Estimated by a model fitted to DFT

BeO (P63mc, hexagonal), diffusion of oxygen-site sulfur via oxygen vacancies, wurtzite, q=0 by surrogate r2SCAN → migration barrier 5.09 eV
SnO (P4/nmm, tetragonal), interstitial molybdenum diffusion, tetragonal, q=+4 by ML-r2SCAN → migration barrier 1.19 eV
wurtzite GaN (P63mc, hexagonal), beryllium interstitial complexed with a cobalt interstitial by ML-HSE06 → pairing energy for Fermi energy at the conduction band edge (isolated defects minus complex) 0.05 eV
fluorite CeO2, phosphorus on the oxygen site complexed with the oxygen vacancy by surrogate HSE06 → pairing energy for (P_O–V_O)^••••• formed from P_O^••• + V_O^•• (isolated defects minus complex) 0.09 eV